ML estimates (not simulated directly):

At the ML-r2SCAN+rVV10 level, non-crystalline Si18.7Li11Al11O59.3 (remark: a learned potential made the glass) shows a volumetric mass density of 2.43 g/cm^3.
At the ML-r2SCAN level, the Zr-Mn-Rh compound Zr5Mn4Rh [No. 123] shows an estimated Eg of 0.00 eV.
According to ML-r2SCAN, quasi-harmonic to first order, NaNb2O5 [C2/m] has a direction-averaged linear expansion coefficient αL(300 K) computed with the r2SCAN functional of 6.4 ppm/K.
At the ML-r2SCAN level, the (112) surface plane of rubidium potassium zinc fluoride RbKZnF4 [No. 107] (from the bulk band edges) shows a valence band maximum below the vacuum level of 6.30 eV.
According to ML-PBE0, C12H7ClFN3 [P-1] (remark: without LO-TO splitting) has a highest phonon wavenumber at q = 0 (without LO–TO splitting) of 3174 cm⁻¹.
At the ML-r2SCAN+rVV10 level, the lithium calcium bromide LiCaBr3 [No. 130] shows a bulk modulus B of 24.8 GPa.
At the ML-r2SCAN+rVV10 level, La4P2TeSe2 [No. 12] shows a formation energy from the elements of -1.99 eV atom⁻¹.
According to ML-r2SCAN+rVV10 with HSE06 band edges, cubic Mg3NF3(100) with a tetragonal CdSnP2(110) overlayer, fit 2 has a barrier height for holes going from CdSnP2 to Mg3NF3 of 1.86 eV.
At the ML-r2SCAN level, BeB9O13(OH)3 [No. 1] shows a formation energy from the elements of -2.37 eV atom⁻¹.
According to ML-r2SCAN, Mg4B6O12S [No. 217] (remark: without LO-TO splitting) has a highest phonon wavenumber at q = 0 (without LO–TO splitting) of 1088 cm⁻¹.
According to ML-r2SCAN, AgBiCrMoO8 [I-4] has an electron effective mass m* of 1.90 mₑ.
According to ML-r2SCAN+rVV10, non-crystalline In26.3Zn8.1Si6.1O59.6 (remark: a learned potential made the glass) has a formation energy per atom (E_form) of -1.96 eV atom⁻¹.
At the ML-r2SCAN with HSE06 band edges level, the point defect V(Al) in silver aluminum sulfide AgAlS2 [No. 115] (at the defect's most favorable μ limit) (remark: further charges may be stable) shows a ΔHf (EF = E_VBM + Eg/2) of 1.74 eV.
At the ML model of a dielectric-dependent hybrid + spin-orbit coupling level, the β-AlGaO3/β-In0.5Al1.5O3 interface, coherently strained to (−201)-oriented β-Al0.75Ga1.25O3 (remark: this method failed a lab check) shows a barrier height for holes going from β-AlGaO3 to β-Al1.5In0.5O3 of -0.23 eV.
At the ML-r2SCAN on a learned potential's paths level, Ba vacancy migration in barium germanide BaGe2 [No. 62] (path: the easiest) shows a migration energy of 1.05 eV.
According to ML-r2SCAN with HSE06's shift, amorphous Si26Sn23Se51 (remark: a learned potential made the glass; this method failed a lab check) has an estimated optical band gap Eg from the Tauc plot of 1.34 eV.